## Cs3PtO4 (space group I4/mmm)
ML-r²SCAN results
direction-averaged coefficient of linear thermal expansion (CLTE) at room temperature: 23 ppm/K